Estimated by a model fitted to DFT

[ML-estimated r2SCAN] zincblende BN (No. 216), platinum diffusing interstitially, neutral charge state: migration barrier = 1.59 eV
[surrogate HSE06] zinc-blende CdTe (F-43m), S on Te's site next to interstitial Na: pairing energy (positive if bound) for neutral pair from neutral constituents = 0.04 eV
[ML-estimated HSE06] bixbyite In2O3, cadmium–gallium defect pair (CdIn–GaIn) (remark: shallow levels aren't counted): acceptor ionization energy (0/1-) = 0.92 eV
[ML-HSE06] wurtzite GaN (No. 186), boron–nickel defect pair (B_Ga–Ni_i) (remark: shallow levels aren't counted): donor ionization energy (1+/0) = 1.27 eV
[ML-predicted HSE06] Si2N2O (Cmc21), N on O's site next to interstitial vanadium (V, which isn't a vacancy): pairing energy (positive if bound) for Fermi energy at the conduction band edge = -0.27 eV
[estimated HSE06] zincblende InP (No. 216), carbon–zirconium defect pair (CP–ZrIn): pairing energy (positive if bound) for Fermi energy at mid-gap = 0.42 eV
[surrogate HSE06] wurtzite BeO, iron–tantalum defect pair (FeBe–TaBe): pairing energy (positive if bound) for neutral pair from neutral constituents = 1.45 eV
[surrogate HSE06] monoclinic HfO2 (No. 14), phosphorus–scandium defect pair (PHf–ScHf) (remark: shallow levels aren't counted): E(1+/0) - E_VBM = 0.59 eV
[surrogate HSE06] zircon-type HfSiO4, cadmium–manganese defect pair (Cd_Si–Mn_i) (remark: shallow levels aren't counted): acceptor ionization energy (0/1-) = 4.13 eV
[ML-predicted HSE06] alpha-quartz SiO2 (No. 154), vacancy–hydrogen defect pair (V_Si–H_i): pairing energy (positive if bound) for V_Si³⁻ + H_i¹⁺ → (V_Si–H_i)²⁻ = 5.19 eV
[surrogate HSE06] C (No. 227), beryllium–beryllium defect pair (Be_C–Be_i): pairing energy (positive if bound) for neutral pair from neutral constituents = 5.89 eV
[ML-r2SCAN] wurtzite AlN (No. 186), migration of the Ga_N–V_N pair, 1+ charge state: migration barrier = 4.19 eV
[surrogate HSE06] beta-Si3N4, cadmium–germanium defect pair (CdSi–GeSi): pairing energy (positive if bound) for Cd_Si¹⁻ + Ge_Si⁰ → (Cd_Si–Ge_Si)¹⁻ = 0.01 eV
[ML-predicted HSE06] 3C-SiC, lanthanum–fluorine defect pair (La_Si–F_i): pairing energy (positive if bound) for neutral pair from neutral constituents = 2.31 eV
[ML-r2SCAN] WC-type TaN (No. 187), migration of the Sn_N–V_N pair: migration barrier = 5.51 eV
[ML-estimated HSE06] corundum (Al2O3), arsenic–vacancy defect pair (AsAl–VO) (remark: shallow levels aren't counted): E(1+/0) - E_VBM = 4.18 eV